Q: What does ML-RPBE give for the (101) surface of VNi in P4/mmm?
A: The RPBE adsorption energy of Cl is -1.84 eV.

Task: estimate the ML-RPBE result for the Y₂Si (113) surface in P4/nmm.
Answer: RPBE adsorption energy of H -1.00 eV

Q: What does ML-RPBE give for the (10-12) surface of ScCuSn in P63mc?
A: The RPBE adsorption energy of S is -2.71 eV.

Task: estimate the ML-r2SCAN meta-GGA result for the CuSn (21-30) surface in P6₃/mmc.
Answer: adsorption energy E_ads of S at the r2SCAN level -0.76 eV

Task: estimate the ML model of the study of adsorption in HSE06 (starting from r²SCAN+rVV10's structures) result for the Te₃Se₄ (0001) surface in R-3m.
Answer: adsorption energy E_ads of CO calculated with the HSE06 hybrid functional 0.08 eV

Q: What does ML-r2SCAN meta-GGA give for the Nb₈VC₄S₈ (0001) surface in R-3m?
A: The r²SCAN adsorption energy of H₂O is -1.10 eV.

Task: estimate the ML-RPBE result for the Zr₅Hg₂In (021) surface in Pmn2₁.
Answer: RPBE adsorption energy of O -3.09 eV

Task: estimate the ML-RPBE result for the Sr₂ZnInN (12-2) surface in P2₁/m.
Answer: RPBE adsorption energy of N 0.31 eV

Task: estimate the ML-RPBE result for the (101) surface of Ce3Mo4Pb4 in Immm.
Answer: RPBE adsorption energy of N -1.67 eV

Task: estimate the ML model of the study of adsorption in HSE06 (starting from r²SCAN's structures) result for the (100) surface of BaHgVF7 in P21/c.
Answer: adsorption energy E_ads of CO calculated with the HSE06 hybrid functional -0.19 eV

Q: What does ML-RPBE give for the PdPtCuSn (001) surface in I-4m2?
A: The energy of adsorption of OH (GGA-RPBE) is 0.27 eV.

Q: What does ML-RPBE give for the Ga₄Rh₃Sn (112) surface in P4/mmm?
A: The RPBE adsorption energy of S is -0.68 eV.

Task: estimate the ML-RPBE result for the Mg₄Ti₆W₆Zn₂C₉ (20-1) surface in C2/m.
Answer: energy of adsorption of OH (GGA-RPBE) -1.47 eV

Q: What does an ML model of the study of adsorption in HSE06+D4 (starting from r²SCAN's structures) give for the ordered Hf₀.₂Zr₀.₈C (11-23) surface in R-3m?
A: The E_ads of OH (HSE06+D4) is -0.43 eV.

Task: estimate the ML model of the study of adsorption in HSE06 (starting from r²SCAN's structures) result for the C14 Laves phase ZrTc₂ (0001) surface.
Answer: HSE06 adsorption energy of O -1.69 eV

Q: What does ML-r2SCAN meta-GGA give for the PrHgCu (0001) surface in P-62m?
A: The adsorption energy E_ads of O at the r2SCAN level is -2.51 eV.